Output of a DFT surrogate for known or invented materials (not first-principles results):

When AgRu3O6 in Cmmm, #65 is calculated with ML-r2SCAN, the energy of cohesion is 4.79 eV/atom.

We ran ML-r2SCAN+rVV10 on BaAg2Se2 in Cm, #8 and found that its energy of cohesion is 3.82 eV/atom.

We ran ML-r2SCAN on Zr5Mn4Zn in P4/mmm, #123 and found that its energy of cohesion is 4.38 eV/atom.

We ran ML-r2SCAN+rVV10 on Mg3TeS2 in Fdd2, #43 and found that its energy of cohesion is 3.76 eV/atom.

We ran ML-r2SCAN on Y3Ni3Si8 in Immm and found that its energy of cohesion is 5.17 eV/atom.

We ran ML-r2SCAN+rVV10 on C12H12Cr2O8S2 in P-1, #2 and found that its energy of cohesion is 4.86 eV/atom.

We ran ML-r2SCAN on SrRh9 in P-1, #2 and found that its energy of cohesion is 5.07 eV/atom.

We ran ML-r2SCAN on Li3LaAlN3 in P3m1, #156 and found that its energy of cohesion is 4.34 eV/atom.

We ran ML-r2SCAN on BaScMn4Ga2 in P-6m2 and found that its energy of cohesion is 3.27 eV/atom.

When K4Li6Si3B3 in I4/mmm, #139 is calculated with ML-r2SCAN, the energy of cohesion is 2.96 eV/atom.

We ran ML-r2SCAN on MgNbRh2 in P4/mmm, #123 and found that its energy of cohesion is 5.24 eV/atom.

We ran ML-r2SCAN on Ru4Nb13O44 in I-4, #82 and found that its energy of cohesion is 6.24 eV/atom.